intermetallic Ca8CuBi5 (I-4)
functional: ML-r²SCAN
r2SCAN band gap without spin-orbit coupling: 0.73 eV

Te16O33 (P1)
functional: ML-r²SCAN
r2SCAN band gap without spin-orbit coupling: 3.19 eV